Surrogate-model predictions

At the surrogate HSE06 level, a complex of one S atom in place of a host O atom and one P atom in place of a host Hf atom at nearest-neighbour separation in ferroelectric orthorhombic HfO2 shows a fixed-charge binding energy (q = +5) of 1.67 eV.